ML estimates for possibly hypothetical materials (not first-principles results):

[ML-r2SCAN+rVV10] BeZnTe2 in I-42d: lattice vibrational free energy at 600 K = -150 meV atom⁻¹